# ML estimates (not first-principles results)

1. Si6H16Cl4B2Sr (P2_1/c, monoclinic): ML-r2SCAN+rVV10 shifted to the HSE06 gap predicted onset above band gap 0.09 eV